Machine-learning estimates, not calculations

Compound  Space group  System  Method  Remark  Result
GaN  -  Ta interstitial [+4], wurtzite  estimated r2SCAN  -  migration barrier 1.64 eV
YF3  -  -1 state of Ga_F + V_F complex, orthorhombic  estimated r2SCAN  -  kinetic barrier to long-range diffusion 1.7 eV
rock-salt MgO  -  B_Mg-Be_Mg complex  ML-HSE06  shallow levels aren't counted  transition level above valence band (-1/-2) 6.14 eV
monoclinic HfO2  -  interstitial chromium beside yttrium substituting for hafnium  surrogate HSE06  -  reaction energy gain for Y_Hf(-1) + Cr_i(+1) → Y_Hf–Cr_i(0) 0.45 eV
zircon-type ZrSiO4  -  first-neighbour pair formed by the Na interstitial and interstitial Cl  surrogate HSE06  -  binding energy (positive if they attract) (Fermi level at the valence band's top) -0.42 eV
rutile GeO2  P42/mnm  C_i-Li_i complex  ML-HSE06  -  reaction energy gain for C_i(0) + Li_i(+1) + e⁻ → C_i–Li_i(0) 0.89 eV
baddeleyite (ZrO2)  -  Si on Zr's site next to interstitial Be  estimated HSE06  -  binding energy (positive if they attract) (between neutral defects) 1.73 eV
hexagonal La2O3  P-3m1  Fe_La-Fe_La pair  ML-estimated HSE06  -  complex binding energy, Fe_La(-1) + Fe_La(0) → Fe_La–Fe_La(-1) 0.29 eV
cubic In2O3  -  hafnium incorporated on the indium sublattice complexed with interstitial vanadium  ML-estimated HSE  -  binding energy (Fermi level at the host's own trapped hole's level, positive means attraction) -1.07 eV
ZB InP  -  nearest-neighbor pair of gallium on the phosphorus site and substitutional carbon on the indium sublattice  ML-predicted HSE06  -  defect-pair binding energy for C_In(+1) + Ga_P(-2) → C_In–Ga_P(-1) 1.66 eV
α-quartz SiO2  -  aluminum at a silicon site next to an extra, interstitial lithium atom  surrogate HSE06  shallow levels aren't counted  (0/-2) level measured from the valence band maximum 7.54 eV
Co  P63/mmc  Ni migration by the vacancy mechanism, hcp, on Co's site, paired with a vacancy of Co  ML-estimated r2SCAN  -  migration enthalpy 0.78 eV
fluorite CaF2  -  1NN complex of Ge at a site normally held by Ca with Na occupying one Ca site  ML-predicted HSE06  shallow levels aren't counted  transition level for -1/-3 relative to the VBM 8.07 eV
Y2O3  Ia-3  Si migration by the interstitial mechanism, bixbyite, charge +2  ML-estimated r2SCAN  -  rate-limiting migration barrier 1.78 eV
zinc-blende GaAs  F-43m  single Sc atom replacing Ga immediately neighbouring the Nb_Ga substitutional defect  ML-predicted HSE06  -  binding energy for all-neutral constituents 0.09 eV
ZnTe  F-43m  Ge_Zn-V_Zn pair carrying total charge 0, zinc-blende  ML-estimated r2SCAN  -  energy barrier for diffusion (excluding formation) 1.61 eV
BN  F-43m  C_B-Cl_N complex  ML-predicted HSE06  -  stabilization energy of the pair in C_B(-1) + Cl_N(0) → C_B–Cl_N(-1) 2.74 eV
wurtzite ZnO  -  B_i in the -1 charge state  estimated HSE06  -  activation energy for migration 1.44 eV
diamond-cubic Ge  Fd-3m  In on Ge's site next to Ni on Ge's site  surrogate HSE06  -  binding energy evaluated at the conduction band's bottom -0.41 eV
α-Al2O3  -  W_int in charge state 0  surrogate r2SCAN  -  diffusion barrier 2.58 eV
β-Si3N4  P63/m  empty N lattice site and the Be_i defect on neighbouring sites  surrogate HSE06  shallow levels aren't counted  charge transition level (+1/-1) below the conduction band minimum 1.92 eV
zinc-blende AlAs  F$\bar{4}$3m, No. 216  interstitial vanadium diffusion, charge state +3  ML-estimated r2SCAN meta-GGA  -  migration barrier 1.5 eV
2H-WS2  -  Na substituting for W next to a W vacancy  ML-estimated HSE06  -  charge-neutral pair binding energy 2.53 eV
wurtzite AlN  -  vacancy on the Al sublattice and Se on the N sublattice on neighbouring sites  surrogate HSE06  -  binding energy of the complex formed via Se_N(+1) + v_Al(+1) → Se_N–v_Al(+2) 3.71 eV